Values estimated by a neural network (not calculations):

According to ML-r2SCAN, PbMg31Ni8O40 (space group No. 87) has a shear modulus of elasticity of 119 GPa.

At the ML-r2SCAN level, Ca3SrSO6 (space group No. 167) shows a high-frequency dielectric constant of 3.56.

According to ML-HSE06 with spin–orbit coupling, the GaP/AlxGa1−xAs (x = 0.0625) heterojunction, coherently strained to (001)-oriented Al0.9375Ga0.0625P (remark: this method failed a lab check) has a conduction band offset Ec(second layer) − Ec(first layer) of -0.02 eV.

According to ML-DD-RSH-CAM with spin-orbit coupling, Mg5Tl2In12Si5N4P20 (space group No. 121) has an estimated band gap of 1.29 eV.

At the ML-r2SCAN level, Ir10Au16Be14Fe4Al (space group I4/m) shows a compression modulus of 191 GPa.

At the ML-r²SCAN+U level, KFe2AgSe2O10 (space group No. 157) shows a shear modulus of elasticity of 29.1 GPa.

According to ML-r2SCAN, a neutral O vacancy in Ba3CaSb2O9 (space group C2/c) (O-rich) has a formation enthalpy of 3.84 eV.

At the ML-HSE06 level, K2Mn(SeN4)F3 (space group P21/c) shows an estimated band gap of 2.41 eV.

At the ML-r²SCAN+rVV10 level, Cu3Au (111) on a MgGa2O4 (001) substrate (remark: this method failed a lab check) shows a W_sep of 0.82 J m⁻².

At the ML-HSE06 level, P_S in NaCa3HfCrPbS8 (space group No. 2) (remark: further charges may be stable) shows an E(+1/0) - E_VBM of 0.44 eV.

At the ML-r2SCAN level, HfTaPd (space group No. 63) shows a Drude plasma frequency of 4.39 eV.

According to ML-HSE06, BaBi4Sn4O15 (space group No. 36) has an estimated band gap of 3.71 eV.

At the ML-r2SCAN level, WSi2 in contact with InGaAs2 (001) shows an interfacial energy per unit area (γ_int) of 1.97 J m⁻².

At the ML-r²SCAN+rVV10 level, glassy 58.2SiO2·27B2O3·14.9P2O5 (remark: a learned potential made the glass) shows a formation energy E_f of -2.64 eV/atom.

According to ML-HSE06, the (11-20) facet of zinc metatitanate (ZnTiO3) (space group No. 161) (from the bulk band edges) has an E_vac − E_VBM of 7.97 eV.

According to ML-r²SCANh, Li6PoO6 (space group No. 166) has an estimated band gap of 3.05 eV.

At the ML model of a dielectric-dependent hybrid with spin–orbit coupling level, the β-(AlxGa1−x)2O3 (x = 0.75)/β-(AlxGa1−x)2O3 (x = 0.375) heterojunction, coherently strained to (010)-oriented β-Al1.25In0.25Ga0.5O3 (remark: this method failed a lab check) shows a conduction band offset Ec(second layer) − Ec(first layer) of -0.72 eV.

According to ML-HSE06 with spin–orbit coupling, In0.375Al0.625P/In0.0625Al0.75Ga0.1875As on Al0.5Ga0.5As(001) (remark: this method failed a lab check) has a valence band offset Ev(first layer) − Ev(second layer) of -0.41 eV.

At the ML-r²SCAN+rVV10 with HSE06 band edges level, P42/mnm MgF2(100) on I-42d CuGaS2(110), fit 2 shows a valence band offset Ev(film) − Ev(substrate) of -5.77 eV.

At the ML model of a learned potential level, amorphous Al85Sc15 oxynitride with 40% N shows a dens. of 3.15 g cm⁻³.

At the ML-r2SCAN level, Ir with F in solid solution (400 K) shows a GB segregation free energy of -1.61 eV.

At the ML-PBE0 level, Sr4OF6 (space group No. 137) shows an estimated band gap of 6.31 eV.

At the ML-r²SCAN+rVV10 with HSE06 band edges level, P6/mmm TiB2(10-12) on I-42d ZnGeP2(110) (remark: this method failed a lab check) shows a Schottky barrier to the conduction band of 1.10 eV.

At the ML-r2SCAN level, dilute-limit Pt incorporation in aluminium (Al) (space group No. 194) shows an enthalpy of solution from the pure element of -2.08 eV.

At the ML-r2SCAN level, ScFe7O12 (space group Immm) (at 300 K) shows a lattice thermal conductivity without isotope scattering of 10.1 W/(m K).

According to ML-r2SCAN, SrZn4O5 (space group No. 87) has a mh* of 1.49 m0.

According to ML-r²SCAN+rVV10, glassy 67.3MgO·20.4ZrO2·10.2TeO2·2Ta2O5 (remark: a learned potential made the glass) has a formation energy E_f of -2.92 eV/atom.

According to ML-OFR2, V3Co4Ga (space group No. 166) has an estimated band gap of 0.00 eV.

According to ML-r2SCAN, Cs2CdTiSe4O16 (space group No. 2) has a compression modulus of 24.6 GPa.

According to ML-r2SCAN, Al9ZnGa17 (space group No. 12) has a Drude plasma frequency of 6.72 eV.

According to ML-r²SCAN with HSE06 band edges, Ta2C in contact with c-BN (001) (remark: this method failed a lab check) has a Schottky barrier to the conduction band of 2.81 eV.

At the ML-r2SCAN level, Be2Ni2BW2F3 (space group Cmcm) shows a shear modulus of elasticity of 47.4 GPa.